Within ML-r²SCAN+rVV10, K2SnO2 [P-1] is found to have a valence-band hole effective mass of 1.7 mₑ. Bi2ZnF12 [P-1] was studied in ML-r²SCAN+rVV10, where its valence-band hole effective mass equals 15 mₑ. Within ML-r²SCAN+rVV10, BaSr2O3 [P-3m1] is found to have a valence-band hole effective mass of 1.7 mₑ. Rb₃Ru₂Cl₉ (rubidium ruthenium chloride) [P6₃/mmc, no. 194] was studied in ML-r²SCAN+rVV10, where its valence-band hole effective mass equals 7 mₑ. AcB₃O₆ [C2, no. 5] was studied in an ML model of a calculation of effective masses (r²SCAN on HSE06's structure, without spin-orbit coupling), where its ⟨mh*⟩ equals 2.3 mₑ. Within ML-r2SCAN, SrOs₂O₆ (strontium osmium oxide) [P3̄1m, no. 162] is found to have a valence-band hole effective mass of 2.6 mₑ. Within ML-r²SCAN+rVV10, La₂OTe₂ [C2/m, no. 12] is found to have a valence-band hole effective mass of 0.8 mₑ. Within ML-r²SCAN+rVV10, Y2Mn3Te3O18 [P-1] is found to have a valence-band hole effective mass of 9 mₑ.